Values estimated by a neural network (not first-principles results)

With ML-r2SCAN+rVV10, we obtain for Zn<sub>2</sub>Cu<sub>6</sub>Sb<sub>4</sub>IrRh<sub>3</sub> (P2/m) a bulk elastic modulus of 151 GPa.